Surrogate-model predictions

SiC in F-43m, Sn hopping via vacancies, 3C, on C's site, paired with a vacancy of C, charge +2 | estimated HSE06 | hopping barrier for long-range diffusion: 7.32 eV
bulk 2H-WS2, 0 state of the Si interstitial | ML-HSE06 | diffusion barrier: 0.78 eV
hexagonal La2O3, diffusing Te interstitials with charge 0 | estimated r2SCAN | rate-limiting migration barrier: 0.71 eV
Si, +1 state of Cd on the Si site paired with a Si vacancy, diamond-cubic | ML-predicted HSE06 | migration barrier: 1.68 eV
ZnSe in F-43m, substitutional Ta on the Zn sublattice diffusing with a Zn vacancy, q = +1, zinc-blende | ML-estimated r2SCAN | energy barrier for diffusion (excluding formation): 1.73 eV
rock-salt MgO, Cl(O) diffusing via V(O), q = +3 | estimated r2SCAN | migration barrier: 2.27 eV
BeO, diffusing Ru interstitials, q = +1, wurtzite | ML-r2SCAN | rate-limiting migration barrier: 1.46 eV
Al2O3, Cr interstitial with charge +2, θ-phase | ML-r2SCAN | migration barrier: 0.72 eV